* YNbS (P4mm): ML-r2SCAN+rVV10 shear modulus G 58 GPa
* Li2VBiO4F2 (Pnma): ML-r2SCAN+U shear modulus G 29.5 GPa
* Ti3Hf2GeO12 (Pc): ML-r²SCAN shear modulus G 83 GPa
* UMg2Pb2Ca2TeO12 (P1): ML-r2SCAN+rVV10 shear modulus G 58 GPa
* SrZn15O16 (Cm): ML-LDA shear modulus G 33.9 GPa
* MgSc6Te2 (P-62m): ML-r²SCAN shear modulus G 36.7 GPa
* InLaSrO4 (Pmc21): ML-r²SCAN shear modulus G 54 GPa
* ScInTe2 (R3m): ML-r2SCAN+rVV10 shear modulus G 20.7 GPa